Estimated by a model fitted to DFT

Calculations on the MgI2(0001)/Mg3Sb2(10-11) interface with ML-r2SCAN+rVV10 yield a work of separation per unit area of 0.21 J m⁻². With ML-r2SCAN+rVV10, we obtain for the Hf(0001)/RbLuO2(10-14) interface (remark: this method failed a lab check: work of separation) a work of separation per unit area of 1.17 J m⁻². Calculations on the TiAl3(001)/TiNiSn(100) interface with ML-r2SCAN+rVV10 (remark: this method failed a lab check: work of separation) yield a work of separation per unit area of 3.24 J m⁻². Calculations on P212121 BaGeO3(001) on I41/amd CaCrO4(101) with ML-r2SCAN+rVV10 yield a work of separation per unit area of 0.9 J m⁻². With ML-r2SCAN+rVV10, we obtain for the Ca3PN(100)/Ba2ZrO4(001) interface a work of separation per unit area of 0.88 J m⁻². Calculations on the ThTe(111)/TiSb2(112) interface with ML-r2SCAN+rVV10 yield a work of separation per unit area of 2.7 J m⁻². Calculations on Pmmn Cu3Al(100) on Pm-3m MgAg(110) with ML-r2SCAN+rVV10 yield a work of separation per unit area of 2.49 J m⁻². With ML-r2SCAN+rVV10, we obtain for the Sn(101)/ScPt3(111) interface a work of separation per unit area of 2.58 J m⁻².